Estimates, from a fitted model

Columns: ML-estimated nanoindentation hardness [HV]; ML-estimated bulk modulus [gigapascals]; ML-estimated volume per atom [Å³]; ML-estimated melting temperature T_m [K]
Ru0.89Os0.08Ir0.0291Pt0.0009As2, 1000 160 16.53 1521
nickel rhodium selenide NiRhSe, 250 150 14.31 1325
chromium cobalt germanide Cr2CoGe2 (Cmmm, No. 65), 682 140 13.12 1251
iron selenide Fe5Se4 (P2_1/c, No. 14), 250 56 16.70 1131
intermetallic Mo3W2, 350 290 15.63 2952
erbium silicide Er5Si3, 569 79 23.2 2146
C0.67Se1.6N0.4, 130 14 22.7 504
ScRh3B0.59C0.41 (Pm-3m, No. 221), 900 220 13.34 1864
tantalum zirconium iron germanide Ta0.9Zr0.1FeGe, 1000 200 14.36 1874
ytterbium cadmium silicide Yb2CdSi2, 490 80 21.1 1519
intermetallic ZrPt2, 490 200 17.01 2203
cesium zinc mercury fluoride CsZnHgF5, 170 44 16.91 872
dysprosium zirconium boride DyZrB4, 1700 200 11.06 2925
Mg2Zr8P7N13, 1400 170 12.88 1925
hafnium niobium boride Hf0.23Nb0.77B2, 2400 280 9.10 3279
Si2N1.9OF0.1, 1800 130 12.05 2059
K3Zn2SbO6, 300 79 14.20 1453
Gd2.9Dy0.1Ga5O12, 1300 170 11.88 2024
V2.29Cr0.09Fe0.21Ti0.41O5, 1100 180 10.68 1785
TeBr2, 77 13 33.8 495
Y2.985Sm0.015Ga5O12, 1500 180 11.58 2064
yttrium vanadium sulfide YVS4, 310 58 22.0 1393
Ga2SiRh5 (I4/mcm, No. 140), 697 220 13.49 1667
intermetallic Ca0.931Mg2.061Al0.0078Sn0.0002, 210 32 28.5 960
O5SiB2, 1200 80 10.45 1151
zirconium indium nitride Zr3In2N, 420 130 18.71 1890
intermetallic ScAlRh3, 800 180 14.90 1897
intermetallic Fe2Cr0.92Mn0.08Al, 665 170 11.96 1633
intermetallic Ca6HfCd3Pt6, 340 80 22.1 1454
BSb0.03As0.97, 2000 140 13.86 1959
cesium magnesium bromide Cs6MgBr8, 37 14 40.9 861
AgFe(CrO4)2, 480 63 13.20 1016